a-(TiO$_{2}$)$_{0.742}$(La$_{2}$O$_{3}$)$_{0.157}$(Al$_{2}$O$_{3}$)$_{0.101}$
functional: ML-r2SCAN
remark: a learned potential made the glass
static dielectric constant ε$_{0}$: 23.8

a-La$_{0.36}$Al$_{0.35}$Si$_{0.29}$O$_{0.95}$N$_{0.47}$
functional: ML-r2SCAN
remark: a learned potential made the glass
static dielectric constant ε$_{0}$: 15.2